Estimates, from a fitted model

# ML-estimated heat of formation [eV/atom]
Np4Al2Te13: -0.87
PuSe2: -1.62
PuS2: -1.86
PuO (Fm-3m): -3.01
UZr2O6: -3.74
Sr5U2Cr3O20: -2.84
CaU11Si2O38: -3.20
K5NaYThF13: -3.65
USn13: -0.13
SmGd2Co4Po: -0.43
BaPuS3 (Pnma): -2.15
Th9DyN13: -1.86
ThC0.792N0.198: -0.93
Th2Mn: -0.10
CePu4Ga3: -0.53
PuMgTeO6: -2.44